A fitted model's guesses (not first-principles results).

We ran ML-r²SCAN on MgIrSn (F-43m, no. 216) and found that its unscreened plasma frequency is 6.49 eV.
When Fe3Ni12Zn (Im-3m, no. 229) is calculated with ML-r²SCAN, the unscreened plasma frequency is 5.62 eV.
When YScCu4 (Cm, no. 8) is calculated with ML-r²SCAN, the unscreened plasma frequency is 3.96 eV.
We ran ML-r²SCAN on CrFeN2 (R3m, no. 160) and found that its unscreened plasma frequency is 2.50 eV.
When Ti5CuZn4 (Pmma) is calculated with ML-r²SCAN, the unscreened plasma frequency is 2.90 eV.
When Rh2MnIr3 (Cmmm, no. 65) is calculated with ML-r²SCAN, the unscreened plasma frequency is 4.77 eV.
We ran ML-r²SCAN on ZrZn5Cu4Pt2 (C2/m, no. 12) and found that its unscreened plasma frequency is 4.38 eV.
When Ba3PdIn3 (C2/m, no. 12) is calculated with ML-r²SCAN, the unscreened plasma frequency is 2.38 eV.
When LiAgSb (F-43m, no. 216) is calculated with ML-r²SCAN, the Drude plasma frequency calculated with r2SCAN is 6.35 eV.
When Rh7Zn2InPb2 (Cmmm) is calculated with ML-r²SCAN, the unscreened plasma frequency is 3.38 eV.
We ran ML-r²SCAN on Au2AlP2 (Cmcm) and found that its unscreened plasma frequency is 4.42 eV.
We ran ML-r²SCAN on Ta3CrAl2C (Fd-3m, no. 227) and found that its unscreened plasma frequency is 1.83 eV.
When Sc2FeAg (P4/mmm) is calculated with ML-r²SCAN, the unscreened plasma frequency is 4.75 eV.
We ran ML-r²SCAN on LaCu4Hg8Si (I4/mmm, no. 139) and found that its unscreened plasma frequency is 4.47 eV.
When CaAuZn (Pnma, no. 62) is calculated with ML-r²SCAN, the unscreened plasma frequency is 4.69 eV.
We ran ML-r²SCAN on Mg32Si15As (Im-3m, no. 229) and found that its unscreened plasma frequency is 2.27 eV.